Machine-learning estimates, not calculations

Compound; Theory; Remark; Work of interfacial separation [J/m^2]
Fm-3m Ac(110) on I41/amd ScVO4(101); ML-estimated r²SCAN+rVV10; this method failed a lab check: work of separation; 1.7
P63/mmc VP(10-10) on I-42m Cu2CdGeTe4(103); ML-estimated r²SCAN+rVV10; this method failed a lab check: work of separation; 1
TaON(100)/La2SiO5(100) interface; ML-estimated r²SCAN+rVV10; -; 1.4
Zr(10-11)/ThSe2(101) interface; ML-estimated r²SCAN+rVV10; this method failed a lab check: work of separation; 1.9
MoO3(100)/CdP2(100) interface; ML-estimated r²SCAN+rVV10; -; 0.7